# Neural-network predictions

When ZnAu₂Y₆ in Immm, No. 71 is calculated with ML-r²SCAN, the shear modulus is 24.4 GPa.